Neural-network predictions for possibly hypothetical materials:

- amorphous Mg83Sc17 oxide: ML-DFT-HSE06 (remark: a learned potential made the glass) predicted energy gap including band tails 4.50 eV
- non-crystalline Si-Ta-Al-O-N (cation ratio Si:Ta:Al = 79:16:5, N/(N+O) = 0.34): ML-DFT-r2SCAN (remark: a learned potential made the glass) predicted energy gap including band tails 2.45 eV